Neural-network predictions for real and hypothetical materials (not calculations)

amorphous Si81Ca19 oxide
functional: ML-r2SCAN with HSE06's shift
remark: a learned potential made the glass; this method failed a lab check
n at 633 nm: 1.527

amorphous ZnSiCH (atomic ratio Zn:Si:C:H = 32:33:9:26, 2.038 g/cc)
functional: ML-r2SCAN with HSE06's shift
remark: a learned potential made the glass; this method failed a lab check
n at 633 nm: 3.05

amorphous Si–Ca–Mg–O–N (25.8 at.% Si, 12.7 at.% Ca, 6.8 at.% Mg, 22.5 at.% O and 32.3 at.% N)
functional: ML-r2SCAN with HSE06's shift
remark: a learned potential made the glass; this method failed a lab check
n at 633 nm: 1.885

amorphous W23.3Ti2.3O74.4
functional: ML-r2SCAN with HSE06's shift
remark: a learned potential made the glass; this method failed a lab check
n at 633 nm: 1.936

amorphous Hf26.6Zr5.1Y2O66.3
functional: ML-r2SCAN with HSE06's shift
remark: a learned potential made the glass; this method failed a lab check
n at 633 nm: 2.105

amorphous Al18.6Ti14.9Hf2.9O63.6
functional: ML-r2SCAN with HSE06's shift
remark: a learned potential made the glass; this method failed a lab check
n at 633 nm: 2.041

amorphous PCNH (atomic ratio P:C:N:H = 32:24:32:12, 2.686 g/cc)
functional: ML-r2SCAN with HSE06's shift
remark: a learned potential made the glass; this method failed a lab check
n at 633 nm: 2.244

amorphous Zn20.9Ga13.6Ge8.1O57.4
functional: ML-r2SCAN with HSE06's shift
remark: a learned potential made the glass; this method failed a lab check
n at 633 nm: 1.903